Estimates, from a fitted model

ML-estimated static dielectric constant:
VN2O7: 6.2
Sr5Ta3.4Nb0.6O15: 33.6
I4/m Sr2EuTaO6: 29.5
Mn2MoO4: 15.0
SrCaC2S6: 10.1
AgBiMoSO8: 21.0
Ba0.4Mn0.6Nd0.89F4: 9.8
Ga0.6Al0.4As: 11.9
I4/mmm Sr2Ca2P2O: 26.0
LuInS3: 13.2
Sr2HoTaO6: 24.8
KNiN5O9: 5.2
Si0.98Ge0.02O2: 4.52
Sm2MoNiO6 (P2_1/c, no. 14): 18.6
Tb8Zn4Ni5O21: 18.1
Sn0.9In0.1O2: 12.9